Estimated by a model fitted to DFT

m-HfO2, Te_O-Y_Hf complex; estimated HSE06 (remark: shallow levels aren't counted); (-1/-3) level measured from the valence band maximum 5.61 eV